ML estimates for materials that may not exist

According to ML-r2SCAN and r2SCAN+rVV10, CaP (calcium monophosphide) (space group R3m) has a static dielectric constant κ of 13.
At the ML model of a learned potential level, amorphous 75.4Al2O3-24.6SiO2 (mol%) shows a mass density of 2.8 g/cm3.
According to ML-r²SCAN, Ni3NCl3 (space group Pm-3m) (remark: without LO-TO splitting) has a highest optical phonon frequency at Γ of 567 1/cm.
At the ML-r2SCAN+rVV10 level, chalcopyrite ZnSnSb2(110) with a hexagonal YCu5(11-21) overlayer (remark: this method failed a lab check) shows a separation work of 1.9 J/m^2.